ML-r2SCAN meta-GGA gives tetragonal Cs₄OBr₂ (space group I4/mmm) a κL (avg., isotopically pure, 300 K, r2SCAN-BTE) of 0.44 W m⁻¹ K⁻¹.
ML-r2SCAN meta-GGA predicts that triclinic K₃LiU₂O₆ (space group P-1) has an estimated Eg of 0.63 eV.
ML-HSE06 hybrid DFT gives monoclinic Sr₂TiO₄ (strontium orthotitanate) (space group P2₁/c) (remark: without LO-TO splitting) an ω_max(Γ) of 822 1/cm.
ML-r2SCAN meta-GGA gives the (100) surface plane of monoclinic Hf₄Ge₄O₁₃ (space group P2₁) an ionization potential of 6.13 eV.
ML-DD-RSH-CAM predicts that the Li_Ca defect in barytocalcite barium calcium carbonate (remark: further charges may be stable) has an acceptor ionization energy (0/-) of 2.18 eV.
ML-r2SCAN+rVV10 gives C4H2N3S2 (space group P-1) (remark: without LO-TO splitting) an ω_max(Γ) of 2909 1/cm.
ML-r2SCAN+rVV10 with HSE06 band edges predicts that P63/mmc MoTe2(0001) on P21/c TaON(100), fit 2 has a valence band lineup (MoTe₂ measured from TaON) of 2.32 eV.
ML-r2SCAN meta-GGA predicts that copper containing dissolved bromine at 800 kelvin has a segregation free energy at grain boundaries (ΔF_seg) of -1.10 eV.